Estimated by a model fitted to DFT

{"compound": "hexagonal Ru(101̄0) deposited on hexagonal Ti₂AlC(0001)", "method": "surrogate r2SCAN+rVV10", "work of separation per unit area [J m-2]": 5.9}
{"compound": "P-62m TaN(11-20) on P-3m1 Ba3MgNb2O9(01-11)", "method": "surrogate r2SCAN+rVV10", "remark": "this method failed a lab check: work of separation", "work of separation per unit area [J m-2]": 1.83}
{"compound": "fluorite CaF₂(111) deposited on cubic PbTe(100)", "method": "surrogate r2SCAN+rVV10", "work of separation per unit area [J m-2]": 0.28}
{"compound": "I4/mcm Hf2Si(101) on Pnma ZrPtGe(001)", "method": "surrogate r2SCAN+rVV10", "work of separation per unit area [J m-2]": 3.98}
{"compound": "tetragonal NbP(001) deposited on trigonal PtSe₂(0001)", "method": "surrogate r2SCAN+rVV10", "work of separation per unit area [J m-2]": 2.47}
{"compound": "trirutile MgSb₂O₆(001) deposited on tetragonal Ca₄Sb₂O(001)", "method": "surrogate r2SCAN+rVV10", "work of separation per unit area [J m-2]": 2.52}
{"compound": "cubic LaMg₂(110) deposited on rhombohedral CsICl₂(101̄1)", "method": "surrogate r2SCAN+rVV10", "remark": "this method failed a lab check: work of separation", "work of separation per unit area [J m-2]": 2.36}
{"compound": "Pnma PdSi(101) on P-3m1 La2O2S(0001)", "method": "surrogate r2SCAN+rVV10", "remark": "this method failed a lab check: work of separation", "work of separation per unit area [J m-2]": 1.08}
{"compound": "I4/mmm Sr2TiO4(001) on R-3m NaLuS2(10-14)", "method": "surrogate r2SCAN+rVV10", "work of separation per unit area [J m-2]": 1.47}
{"compound": "cubic AcH₂(110) deposited on cubic CdSe(100)", "method": "surrogate r2SCAN+rVV10", "remark": "this method failed a lab check: work of separation", "work of separation per unit area [J m-2]": 1.45}
{"compound": "hexagonal LaGa₂(101̄2) deposited on cubic KCl(100)", "method": "surrogate r2SCAN+rVV10", "remark": "this method failed a lab check: work of separation", "work of separation per unit area [J m-2]": 0.48}
{"compound": "cubic MgPd(100) deposited on fcc Co(111)", "method": "surrogate r2SCAN+rVV10", "work of separation per unit area [J m-2]": 2.94}
{"compound": "orthorhombic Ni₃B(010) deposited on hexagonal SrAgP(0001)", "method": "surrogate r2SCAN+rVV10", "remark": "this method failed a lab check: work of separation", "work of separation per unit area [J m-2]": 2.55}
{"compound": "P-31m Ta2N(11-2-1) on I41/amd NbBO4(110)", "method": "surrogate r2SCAN+rVV10", "remark": "this method failed a lab check: work of separation", "work of separation per unit area [J m-2]": 2.42}
{"compound": "Tl(0001) in contact with ZrC(110)", "method": "surrogate r2SCAN+rVV10", "remark": "this method has passed no lab check, and failed one on pairs that react", "interface separation energy [J m-2]": 1.83}
{"compound": "monoclinic Pt₃Si(111̄) deposited on cubic RuAl(111)", "method": "surrogate r2SCAN+rVV10", "work of separation per unit area [J m-2]": 4.22}